Q: What does an ML model of a dielectric-dependent hybrid with spin–orbit coupling give for the PbGeO3/NaTaO3 heterojunction (substrate: CaSnO3(001)) (remark: this method failed a lab check)?
A: The valence band offset Ev(first layer) − Ev(second layer) is 1.10 eV.